Machine-learning estimates, not calculations

ML-estimated r2SCAN gives migration of the germanium interstitial in gallium(III) arsenide (2- charge state) a migration barrier of 0.96 eV.
ML-predicted HSE06 predicts that Al on Si's site next to Cl on Si's site in 4H-SiC (P63mc) (remark: shallow levels aren't counted) has a (0/−) charge transition level above the VBM of 2.52 eV.
estimated HSE06 predicts that a complex of a germanium-on-aluminum substitution and iron at an interstitial site (Ge<sub>Al</sub>–Fe<sub>i</sub>) in α-aluminium oxide (R-3c, #167) (remark: shallow levels aren't counted) has a (−/3−) charge transition level above the VBM of 7.62 eV.
ML-HSE06 predicts that migration of the platinum interstitial in magnesia (1+ charge state) has a migration barrier of 0.78 eV.
ML-predicted HSE06 predicts that Ni on Hf's site next to Y on Hf's site in HfO2 (Pca21) has an E<sub>b</sub> for Fermi level at the host's own trapped hole's level (energy released on pairing) of 0.56 eV.
ML-predicted HSE06 gives a complex of a hafnium-on-gallium substitution and potassium at an interstitial site (Hf<sub>Ga</sub>–K<sub>i</sub>) in β-gallia (C2/m, #12) an E<sub>b</sub> for Hf<sub>Ga</sub> (q = +1) + K<sub>i</sub> (q = +1) → (Hf<sub>Ga</sub>-K<sub>i</sub>) (q = +2) (energy released on pairing) of -0.34 eV.
ML-estimated HSE06 predicts that a complex of carbon at an interstitial site and chromium at an interstitial site (C<sub>i</sub>–Cr<sub>i</sub>) in monoclinic zirconium oxide (remark: shallow levels aren't counted) has a (−/2−) charge transition level above the VBM of 4.44 eV.
estimated HSE06 predicts that Li on Al's site next to interstitial Cr in wurtzite AlN (P63mc) has an E<sub>b</sub> for Li<sub>Al</sub> (q = -2) + Cr<sub>i</sub> (q = +1) → (Li<sub>Al</sub>-Cr<sub>i</sub>) (q = -1) (energy released on pairing) of 2.05 eV.
ML-HSE06 predicts that a complex of an oxygen vacancy and beryllium at an interstitial site (V<sub>O</sub>–Be<sub>i</sub>) in argutite (germanium oxide) (remark: shallow levels aren't counted) has a (2+/0) charge transition level above the VBM of 3.6 eV.
ML-HSE06 predicts that a complex of a titanium substitutional and vanadium at an interstitial site in elemental silicon has an E<sub>b</sub> for Fermi energy at the valence band edge (energy released on pairing) of 0.43 eV.
ML-predicted HSE06 predicts that a complex of a tin substitutional and cobalt at an interstitial site (Sn<sub>C</sub>–Co<sub>i</sub>) in diamond (carbon) (remark: shallow levels aren't counted) has a (0/−) charge transition level above the VBM of 4.11 eV.
ML-predicted HSE06 gives a complex of an iron-on-silicon substitution and a magnesium-on-silicon substitution (Fe<sub>Si</sub>–Mg<sub>Si</sub>) in alpha-quartz silicon dioxide (P3<sub>2</sub>21, #154) (remark: shallow levels aren't counted) a (+/0) charge transition level above the VBM of 0.79 eV.